Estimated by a model fitted to DFT

At the ML-predicted r2SCAN+rVV10 level, cesium(111) [Im-3m] deposited on SrGeTeO6(11-22) [P312] (remark: this method failed a lab check: work of separation) shows a separation work of 1.71 J/m².

According to ML-predicted r2SCAN+rVV10, iron(II,III) oxide (100) [Fd-3m] deposited on boron nitride (100) [F-43m] (remark: this method failed a lab check: work of separation) has a separation work of 2.01 J/m².

At the ML-predicted r2SCAN+rVV10 level, titanium diantimonide (101) [I4/mcm] deposited on RbTmO2(0001) [R-3m] (remark: this method failed a lab check: work of separation) shows a separation work of 0.36 J/m².

At the ML-predicted r2SCAN+rVV10 level, tungsten carbide (11-20) [P-6m2] deposited on thorium oxytelluride (001) [P4/nmm] (remark: this method failed a lab check: work of separation) shows a separation work of 0.98 J/m².

At the ML-predicted r2SCAN+rVV10 level, P6/mmm YCu5(10-10) on P63/mmc Tc(0001) shows a separation work of 3.37 J/m².

According to ML-predicted r2SCAN+rVV10, magnesium(10-11) [P6_3/mmc] deposited on cobalt disilicide (111) [Fm-3m] has a separation work of 2.14 J/m².

At the ML-predicted r2SCAN+rVV10 level, Fm-3m Al(110) on P4/nmm NdOBr(001) (remark: this method failed a lab check: work of separation) shows a separation work of 0.28 J/m².

At the ML-predicted r2SCAN+rVV10 level, Ir(001) on Ta-ended TaN(0001) (tungsten carbide structure) (remark: this method has passed no lab check, and failed one on pairs that react) shows an ideal work of separation (W_sep) of 6.97 J/m².